These calculated values have been blurred a little, so none is exact.

Note that the approximate r²SCAN with HSE06 band edges n-type Schottky barrier height for Nb6C5 on BeTe(110) (remark: this method failed its lab check) is 1.32 eV.
In the case of Ia3̄ Y₂O₃ (110) covered by Pm3̄m SrMg (110) (remark: this method failed a lab check: a barrier's change between two metals on one substrate), the n-type Schottky barrier height from approximate r²SCAN+rVV10 with HSE06 band edges is 0.9 eV.
In the approximate r²SCAN+rVV10 with HSE06 band edges description of Immm Rb₂PtS₂ (011) covered by P6₃/mmc Tm (0001) (remark: this method failed a lab check: a barrier's change between two metals on one substrate; 4f levels left out), the n-type Schottky barrier height is 0.08 eV.
For Ni₂Si on top of AlSb (001) (remark: this method failed a lab check: a barrier's change between two contacts on one III–V crystal; this method failed a lab check: a barrier's change between two nitrides or other such compounds on Si or Ge), the n-type Schottky barrier height at the approximate r²SCAN with HSE06 band edges level of theory is 0.8 eV.
Approximate r²SCAN+rVV10 with HSE06 band edges | P4/nmm NdOCl (001) covered by Pm3̄m YPt₃ (100) (remark: this method failed a lab check: a barrier's change between two metals on one substrate; 4f levels left out) | n-type Schottky barrier height | 2.3 eV
